| Compound | Space group | Method | Transverse sound velocity [km/s] |
|---|---|---|---|
| PdTi₂O₆ | P4₂/mnm | ML-r²SCAN | 4.3 |
| Ca3Pd2Sc4 | Cmcm | ML-r²SCAN | 2.3 |
| Ba4Zn4C | I4/mmm | ML-r²SCAN | 1.6 |
| NaLa₃Al₅ZnIn₃Se₁₅ | P6₃ | ML-r²SCAN | 1.9 |
| BaNbNp₂O₈ | P1 | ML-r2SCAN+U | 2.5 |
| Mo2Ru5PB2 | P4/mbm | ML-r²SCAN | 4.1 |
| SrMg₂Pd₂Sn₂ | R3̄m | ML-r²SCAN | 2.2 |
| Sc2CsS | R-3m | ML-r²SCAN | 2.2 |
| Zr₂CuAs | P2₁/m | ML-r²SCAN | 3.3 |
| Ni₃PtGa₄ | R3 | ML-r²SCAN | 2.5 |
| MnCrRhF₆ | C2/c | ML-r2SCAN+U | 2.3 |
| TlGdSe2 | Fd-3m | ML-r2SCAN+rVV10 | 1.9 |
| C₁₀H₈HgI₂N₂S₂ | C2/c | ML-r2SCAN+rVV10 | 1.2 |
| Lu2Al4O9 | P-3c1 | ML-r²SCAN | 4.1 |
| Ba2InWO6 | P21/c | ML-r2SCAN+U | 2.9 |
| NbAg6Te5Se4 | P63 | ML-r²SCAN | 1.09 |
| CaGdTiNbO₇ | Imma | ML-r²SCAN | 4.3 |
| Ta₂Mn₃NiS₆ | P2₁/m | ML-r2SCAN+rVV10 | 2.2 |
| LaMg₂TeSn | I4mm | ML-r²SCAN | 2.0 |
| Cu8In7RhSe8S8 | C2 | ML-r²SCAN | 2.0 |
| YAs₃O₉ | Cc | ML-r²SCAN | 2.4 |
| Li₆Mg₅Nb₃AgSn | R3m | ML-r²SCAN | 3.0 |
| La₂NiMgAs₂O₂ | P4̄m2 | ML-r²SCAN | 2.7 |
| Ni₈Ge₇Te₅ | P4bm | ML-r²SCAN | 2.1 |